Estimates, from a fitted model

ML-estimated static dielectric constant:
ScAl3O6 11.5
Ag1 Eu1 O7 Ta2 36.9
Cr3 K6 S15 Sc2 9.5
Lu3 O10 Sr4 Y1 18.0
PbTi0.12Sn0.88O3 89
BaTa₂O₆ (barium metatantalate) 51
Hf2 O7 Sr3 25.6
Mo1 Nd6 O12 25.0